# Neural-network predictions for materials that may not exist

Within ML-r2SCAN+rVV10, the Th$_3$Nb$_2$Cl$_2$–monolayer SnS$_2$ interface is found to have an energy per unit area to separate the interface into unrelaxed slabs of 5.44 J m⁻². the Nb(110)–monolayer α-In$_2$Se$_3$ (octahedral In down) interface was studied in ML-r2SCAN+rVV10, where its energy per unit area to separate the interface into unrelaxed slabs equals 5.91 J m⁻². the Td-MoTe$_2$–monolayer SnSe interface was studied in ML-r2SCAN+rVV10, where its energy per unit area to separate the interface into unrelaxed slabs equals 0.36 J m⁻². Within ML-r2SCAN+rVV10, the Ag(100)–monolayer WSe$_2$ interface is found to have an energy per unit area to separate the interface into unrelaxed slabs of 0.68 J m⁻². Within ML-r2SCAN+rVV10, the Cd(10-10)–monolayer HfS$_2$ interface is found to have an energy per unit area to separate the interface into unrelaxed slabs of 0.45 J m⁻². Within ML-r2SCAN+rVV10, monolayer GaTe on Sn(100) is found to have an energy per unit area to separate the interface into unrelaxed slabs of 0.32 J m⁻². monolayer GaSe on W(110) was studied in ML-r2SCAN+rVV10, where its energy per unit area to separate the interface into unrelaxed slabs equals 1.78 J m⁻². the Cr(110)–monolayer arsenene interface was studied in ML-r2SCAN+rVV10, where its energy per unit area to separate the interface into unrelaxed slabs equals 2.08 J m⁻². Within ML-r2SCAN+rVV10, the Ru(11-20)–monolayer phosphorene interface is found to have an energy per unit area to separate the interface into unrelaxed slabs of 6.09 J m⁻². Within ML-r2SCAN+rVV10, monolayer WSi2N4 on Re(10-10) is found to have an energy per unit area to separate the interface into unrelaxed slabs of 0.52 J m⁻². Within ML-r2SCAN+rVV10, the NbN(100)–monolayer arsenene interface is found to have an energy per unit area to separate the interface into unrelaxed slabs of 1.36 J m⁻². Within ML-r2SCAN+rVV10, monolayer PdSe2 on Cu(111) is found to have an energy per unit area to separate the interface into unrelaxed slabs of 1.87 J m⁻².